These calculated values have been blurred a little, so none is exact.

Evaluating the ΔE_c (Hg0.5Cd0.5S relative to In0.1875Al0.5Ga0.3125P0.3125Sb0.6875) for an In0.1875Al0.5Ga0.3125P0.3125Sb0.6875/Hg0.5Cd0.5S heterostructure, coherently strained to (110)-oriented InP (remark: this method failed a lab check: barrier for electrons) with approximate HSE06 + spin-orbit coupling gives about -1.39 eV.
We report the approximate HSE06 + spin-orbit coupling ΔE_c (GaAs0.4375P0.5625 relative to GaAs0.8125P0.1875) for GaAs0.8125P0.1875/GaAs0.4375P0.5625 on GaAs(110) as 0.12 eV.
Within the approximate HSE06 + spin-orbit coupling approximation, the ΔE_c (GaAs0.625P0.375 relative to Al0.0625Ga0.9375As0.4375P0.5625) for an Al0.0625Ga0.9375As0.4375P0.5625/GaAs0.625P0.375 heterostructure, coherently strained to (110)-oriented GaAs takes the value 0.0 eV.
Property: ΔE_c (Ge relative to Si0.875Sn0.125); system: Si0.875Sn0.125/Ge on Si0.25Ge0.75(001); approximate HSE06 + spin-orbit coupling value: 0.40 eV.
System: a Sr0.5Ca0.5Hf0.25Sn0.75O3/PbHf0.25Sn0.75O3 heterostructure, coherently strained to (001)-oriented SrHfO3 (remark: this method failed a lab check: barrier for electrons); functional: approximate dielectric-dependent hybrid + spin-orbit coupling; ΔE_c (PbHf0.25Sn0.75O3 relative to Sr0.5Ca0.5Hf0.25Sn0.75O3): about 0.2 eV.
